Estimates for ideal, clean interfaces

Crystal, Functional, Remark, Work of separation [J m-2]
P-31m Ta2N(0001) grown on P4_2/mnm FeGa3(111), estimated r2SCAN+rVV10, this method failed a lab check: work of separation, 4
Pbam Bi2Al4O9(010) on Pnma YFeO3(001), estimated r2SCAN+rVV10, -, 0.9
Fm-3m Au(110) grown on Pm-3m ScPd3(111), estimated r2SCAN+rVV10, -, 2.8
Cd(0001)/MoB2(10−14) (rhombohedral MoB2 type), estimated r2SCAN+rVV10, "this method has passed no lab check, and failed one on pairs that react", 1.7
Fd-3m LuRh2(110) grown on Ia-3 Gd2O3(110), estimated r2SCAN+rVV10, this method failed a lab check: work of separation, 2.1
P42/mnm IrO2(110) on C2/c SrGeO3(10-1), estimated r2SCAN+rVV10, this method failed a lab check: work of separation, 1.3
Fm-3m BaS(100) grown on P6_3mc BeO(10-10), estimated r2SCAN+rVV10, -, 1
I4/mcm Zr2Ni(110) grown on Cmc2_1 MoP2(010), estimated r2SCAN+rVV10, -, 4
Fm-3m Yb(110) grown on P31c Si3N4(10-10), estimated r2SCAN+rVV10, this method failed a lab check: work of separation, 2.9
I4/mmm VNi3(001) grown on I-4 Cu2ZnSnS4(001), estimated r2SCAN+rVV10, this method failed a lab check: work of separation, 2.9
Co(0001)/HfN(001) (rock salt type), estimated r2SCAN+rVV10, "this method has passed no lab check, and failed one on pairs that react", 3.3
P4/mmm CuAu(110) on Fddd RuGa2(111), estimated r2SCAN+rVV10, this method failed a lab check: work of separation, 2.6
P4/mbm Mo3B2(100) grown on Fm-3m Al(110), estimated r2SCAN+rVV10, -, 4.4
Fm-3m Ac(111) grown on P6_3/mmc Ta2AlC(0001), estimated r2SCAN+rVV10, -, 3
R32 Ni3Se2(10-11) grown on Fm-3m KF(100), estimated r2SCAN+rVV10, this method failed a lab check: work of separation, 0.2
Fm-3m Rh2P(111) on Pnma MoGe2(001), estimated r2SCAN+rVV10, -, 2.9
P6_3/mmc Zr(10-11) grown on P6/mmm TaB2(10-12), estimated r2SCAN+rVV10, -, 5.2
Cmcm TiSi2(010) grown on Fd-3m Si(110), estimated r2SCAN+rVV10, this method failed a lab check: work of separation, 2.7
P6_3/mmc Be(0001) grown on Pm-3m TbMg(100), estimated r2SCAN+rVV10, -, 2.6
P63/mmc ScTe(10-10) on R-3m Sr2NI(0001), estimated r2SCAN+rVV10, this method failed a lab check: work of separation, 0.6
P4_2/mnm V8N(100) grown on P6_3/mmc Tc(0001), estimated r2SCAN+rVV10, -, 5.7
La(111)/ZrO2(110) (polar orthorhombic hafnia structure), estimated r2SCAN+rVV10, this method failed a lab check: a work of adhesion's change between two substrates, 1.8
Fm-3m Co2FeAl(111) on R-3m KTbS2(0001), estimated r2SCAN+rVV10, this method failed a lab check: work of separation, 0.5
Pnma PtSi(100) grown on P-6m2 LiPd(10-11), estimated r2SCAN+rVV10, -, 2.8
P42/mnm SnO2(100) on P-3m1 Cs2PtC2(11-20), estimated r2SCAN+rVV10, -, 0.9
P4_2/mnm IrO2(110) grown on F-43m CdTe(110), estimated r2SCAN+rVV10, this method failed a lab check: work of separation, 1.4
R-3m Ti8C5(01-12) grown on F-43m ZnTe(100), estimated r2SCAN+rVV10, this method failed a lab check: work of separation, 1.4
Pm-3m SrTl(100) grown on Fm-3m Pd(100), estimated r2SCAN+rVV10, -, 3.3
Ti(0001)/IrO2(110) (rutile type), estimated r2SCAN+rVV10, "this method has passed no lab check, and failed one on pairs that react", 6.9
Pm-3m YZn(110) on Pm-3n Nb3Pt(110), estimated r2SCAN+rVV10, -, 3.7
P4/nmm SnO(001) on R-3m Sr2NI(11-20), estimated r2SCAN+rVV10, -, 0.3
I4_1/amd Sn(110) grown on P4/mmm Ba2Nb5O9(001), estimated r2SCAN+rVV10, -, 1